ML estimates for possibly hypothetical materials.

| compound | functional | unrelaxed work of separation [J/m²] |
|---|---|---|
| 1L-arsenene/Au(100) | ML-r²SCAN+rVV10 | 0.96 |